Predictions of a model fitted to DFT for possibly hypothetical materials (not calculations)

We ran ML-r2SCAN with HSE06 band edges on the Mg_Ca defect in Ca4MgSi2N6 (Fddd) (in the growth limit that most favours this defect) (remark: further charges may be stable) and found that its formation energy with Fermi level in mid gap is 0.55 eV. We ran ML-r2SCAN+rVV10 with HSE06 band edges on Ba3GeO(010) contacted by SiTe2(0001) (remark: this method failed a lab check) and found that its electron barrier is 0.63 eV. When La4Tb3O12 (C2/m) is calculated with ML-r2SCAN, the formation energy is -3.45 eV per atom. When the V_Ca^× defect in Ca2Ga6Ge3 (P-62m) (at the Ca-rich extreme) is calculated with ML-r2SCAN, the formation energy is 2.18 eV. When amorphous Al2O3-TiO2-HfO2 (molar ratio 43.9:30.2:25.9) is calculated with ML-r2SCAN+rVV10 (remark: a learned potential made the glass), the formation energy is -3.35 eV/atom. When Al migration by the vacancy mechanism in La2CoOsAl4 (P21/m) (path: the easiest) is calculated with ML-r2SCAN on a learned potential's paths, the migration barrier is 1.39 eV. We ran ML-r2SCAN+rVV10 with HSE06 band edges on I-42d AgAlSe2(101) on R3c BiFeO3(11-20) and found that its valence offset (film less substrate) is 1.53 eV. When amorphous Si24Ga7Se69 is calculated with ML-r2SCAN (remark: a learned potential made the glass), the static dielectric constant is 6.64. We ran ML-r2SCAN on TiRh5 (Cmmm) and found that its plasma frequency is 5.15 eV. When PdSn4 on AlGaSb2(001) is calculated with ML-r2SCAN, the interface energy is 0.43 J/m². We ran ML-HSE06 on Cs5ScCd7F24 (Cm) and found that its estimated band gap is 0.59 eV. When La2ScMoO6 (P21/c) is calculated with ML-r2SCAN+U, the mean electron effective mass is 1.89 electron masses. We ran ML-r2SCAN on the (10-11) surface of ZrSc3Ti2Co2Ir (P-62m) and found that its adsorption energy of O by r2SCAN is -3.44 eV. When TiV3Co8Ga3Si (Pm-3m) is calculated with ML-r2SCAN, the bulk modulus is 212 GPa. When LuNbO4(010) with a cubic TaN(100) overlayer is calculated with ML-r2SCAN+rVV10 (remark: this method failed a lab check), the work of separation is 1.49 J/m². We ran ML-r2SCAN on La2Ru4Al3Ge (P-4m2) and found that its formation energy is -0.59 eV per atom. When amorphous Ta2O5-GeO2 (molar ratio 51.5:48.5) is calculated with ML-r2SCAN+rVV10 (remark: a learned potential made the glass), the density is 6.40 g/cm³. When triclinic nickel(II) metavanadate is calculated with ML-r2SCAN+U and HSE06, the electronic permittivity is 5.18. We ran ML-RPBE on a (1 1 1)-oriented surface of Ta6CrFe5 (Cmmm) and found that its adsorption energy of O by RPBE is -2.28 eV. We ran ML-HSE06 on a learned potential's paths on Sb migration by the vacancy mechanism in BaZnSbTe4 (C2) (charge: 2, path: the easiest) and found that its migration barrier is 1.02 eV. We ran ML-r2SCAN+U on Mn2WO5 (P21/c) and found that its shear modulus is 43.4 GPa. We ran ML-r2SCAN+rVV10 on a (0 1 -1)-oriented surface of ordered Sb2Se2.25S0.75 (P-1) (from the bulk band edges) and found that its ionization potential is 5.57 eV. We ran ML-r2SCAN+rVV10 on LiAlSi2As4 (I-4) and found that its bulk modulus is 67 GPa. When ZnO(10-10) with a 1T'-MoTe2(001) overlayer is calculated with ML-r2SCAN+rVV10 (remark: this method failed a lab check), the work of separation is 0.50 J/m². We ran ML-r2SCAN with HSE06's shift on amorphous Sn0.6La0.4ON0.54 (remark: a learned potential made the glass; this method failed a lab check) and found that its estimated Tauc gap is 2.52 eV. We ran ML-r2SCAN+rVV10 on monolayer InSe on Re(0001) and found that its unrelaxed work of separation is 2.33 J/m². When the Rh(Zn) alloy at 650 K is calculated with ML-r2SCAN, the free energy of segregation to grain boundaries is -0.24 eV. When Sc2AlZn9Cu4 (P6/mmm) is calculated with ML-r2SCAN, the plasma frequency is 4.47 eV. When ThCuPSe (P3m1) is calculated with ML-r2SCAN, the electronic permittivity is 11.8. When TaPt3 on Si(001) is calculated with ML-r2SCAN, the interface energy is 0.21 J/m². When LiInPb2Se6 (Cc) is calculated with ML-HSEsol (remark: without LO-TO splitting), the highest zone-center phonon frequency is 298 cm⁻¹. When AgRu3S12 (R3c) is calculated with ML-r2SCAN, the estimated band gap is 0.00 eV.